Surrogate-model predictions for materials that may not exist

[ML-r2SCAN+rVV10] SbP2N4 (R3m): estimated Eg = 1.50 eV
[an ML model of the study of a defect (r2SCAN, against HSE06's band edges)] Cu2Al2Se3S (C2), Pb on Se's site (remark: further charges may be stable): energy of formation of the defect with the Fermi energy at the gap centre, in the growth limit that favours it = 2.72 eV
[ML-HSE06 hybrid DFT] FS2SnSr (P4/nmm, no. 129): estimated Eg = 0.00 eV
[ML-HSE06 with spin–orbit coupling] junction between GaAs1−xSbx (x = 0.125) and InxAl1−xP (x = 0.8125), (001) orientation, at the in-plane lattice constant of AlAs0.625Sb0.375 (remark: this method failed a lab check): Ev(GaAs0.875Sb0.125) - Ev(In0.8125Al0.1875P) = 0.74 eV
[ML-r2SCAN meta-GGA] Mg2PdSr (R-3m, no. 166): shear elastic modulus = 16.7 GPa
[ML-r2SCAN meta-GGA] Ba3CrO6 (P21/c): mh* = 4.4 mₑ
[ML-RPBE] InMgZr(051) slab (Amm2, no. 38): RPBE ΔE_ads(*H) = -0.80 eV
[ML-r2SCAN+rVV10 with HSE06 band edges] hexagonal Co(10-10)/cubic ZnS(110) (remark: this method failed a lab check): electron barrier height = 1.22 eV
[ML-r2SCAN with hybrid band edges] a-Er0.6Sc0.4O1.5 deposited on Ge (remark: a learned potential made the glass; this method failed a lab check; 4f levels left out): conduction band offset (Er0.6Sc0.4O1.5 minus Ge) = 2.72 eV
[ML-HSE06 hybrid DFT] F18IrRb5Rh3 (Ama2, no. 40): electronic dielectric constant = 2.44
[ML-r2SCAN+rVV10] CrGdTe2 (R-3m, no. 166): Drude plasma energy ħΩ_p = 2.26 eV
[ML-r2SCAN+U] F13Fe3La2S (P6_3/mmc, no. 194) (remark: without LO-TO splitting): highest Γ-point phonon frequency = 621 cm⁻¹
[ML-r2SCAN meta-GGA] Co5IrMo3Ti3 (Immm, no. 71): E_form = -0.21 eV/atom
[ML-r2SCAN meta-GGA] FLuO (P4/mmm, no. 123): mh* = 1.38 mₑ
[ML-r2SCAN meta-GGA] La3OSi (Pnma, no. 62), neutral Si vacancy, Si-rich: energy of formation = 3.06 eV
[ML-r2SCAN meta-GGA] amorphous P84Al16 oxide (remark: a learned potential made the glass): dielectric constant κ (static) = 4.65